Estimated by a model fitted to DFT

[ML-estimated r2SCAN+rVV10] NiCl2(0001) grown on Ba2BiSbO6(11-20): work of separation = 0.32 J/m2
[ML-estimated r2SCAN+rVV10] P63/mmc Ti2AlC(0001) on Fm-3m Pd(100): work of separation = 5.7 J/m2
[ML-estimated r2SCAN+rVV10] Ac(111) grown on YVO4(100) (remark: this method failed a lab check: work of separation): work of separation = 1.67 J/m2
[ML-estimated r2SCAN+rVV10] interface between TiN(001) and WO3(001) (remark: this method failed a lab check: a work of adhesion's change between two substrates): work of separation = 1.29 J/m2
[ML-estimated r2SCAN+rVV10] Pa-3 ZnSe2(110) on Fm-3m NaI(110): work of separation = 0.58 J/m2
[ML-estimated r2SCAN+rVV10] Ti5Se4(110) grown on RbBr(100) (remark: this method failed a lab check: work of separation): work of separation = 0.34 J/m2
[ML-estimated r2SCAN+rVV10] ZrGe2(001) grown on ZnAs(010) (remark: this method failed a lab check: work of separation): work of separation = 1.33 J/m2
[ML-estimated r2SCAN+rVV10] CsH(100) grown on BaO(100): work of separation = 0.24 J/m2
[ML-estimated r2SCAN+rVV10] CoAl(100) grown on KCl(110) (remark: this method failed a lab check: work of separation): work of separation = 0.77 J/m2
[ML-estimated r2SCAN+rVV10] TbMg(100) grown on Mg3Sb2(0001) (remark: this method failed a lab check: work of separation): work of separation = 1.77 J/m2
[ML-estimated r2SCAN+rVV10] CoPt(001) grown on Cd2GeAs4(001) (remark: this method failed a lab check: work of separation): work of separation = 2.27 J/m2
[ML-estimated r2SCAN+rVV10] MgTe2O5(001) grown on Ag2O3(010): work of separation = 1.79 J/m2